Ti4AsTe5 (space group C2/m), (100) surface
functional: ML-r2SCAN
workfunction: 4.69 eV

(211) cubic Ta-Mg compound TaMg2 surface (space group Fd-3m)
functional: ML-r²SCAN+rVV10
workfunction: 3.80 eV

CuTi8 (space group I4/mmm), (110) surface
functional: ML-r2SCAN
workfunction: 4.16 eV

(321) cubic Nb-Be-Sn compound Nb6BeSn surface (space group Pm-3)
functional: ML-r2SCAN
workfunction: 3.82 eV

(101) tetragonal Nd-Ni-Sn compound NdNi2Sn2 surface (space group I4/mmm)
functional: ML-r2SCAN
workfunction: 3.48 eV

(100) tetragonal Ir-Be-Zn compound Ir2Be2Zn surface (space group P4/mbm)
functional: ML-r2SCAN
workfunction: 4.65 eV

EuCrAmSnO6 (space group F-43m), (100) surface
functional: ML-r2SCAN
workfunction: 3.28 eV

(110) cubic Hf-Ta-Tc compound HfTaTc2 surface (space group Fm-3m)
functional: ML-r2SCAN
workfunction: 4.48 eV

(131) orthorhombic Sc-Cu-Al compound ScCu4Al surface (space group Cmmm)
functional: ML-r2SCAN
workfunction: 4.23 eV

(112) orthorhombic Nb5SiN4 surface (space group Immm)
functional: ML-r2SCAN
workfunction: 3.66 eV

(110) monoclinic Ca-Ni-Sn compound Ca2Ni9Sn3 surface (space group C2/c)
functional: ML-PBEsol
workfunction: 3.41 eV

rhombohedral nickel beryllium boride (Ni2Be3B) (space group R-3m), (0001) face
functional: ML-r2SCAN
workfunction: 4.75 eV

(111) tetragonal Yb-Tl compound YbTl2 surface (space group P4/mmm)
functional: ML-r2SCAN
workfunction: 3.55 eV

monoclinic magnesium platinum silicide (MgPt3Si2) (space group C2/m), (40-1) face
functional: ML-r2SCAN
workfunction: 4.60 eV

MnTi2N3 (space group P4/nmm), (111) surface
functional: ML-r2SCAN
workfunction: 3.34 eV

(110) cubic Nb-Rh-Ti compound Nb6RhTi surface (space group Pm-3)
functional: ML-r2SCAN
workfunction: 3.80 eV